Surrogate-model predictions

| compound | theory | remark | ideal work of separation [J/m2] |
|---|---|---|---|
| NaCl-type HgPo (110) on cubic C (111) | surrogate r²SCAN+rVV10 | this method failed a lab check: work of separation | 2.07 |
| orthorhombic PdGe (101) on cubic LaPb3 (100) | surrogate r²SCAN+rVV10 | - | 1.94 |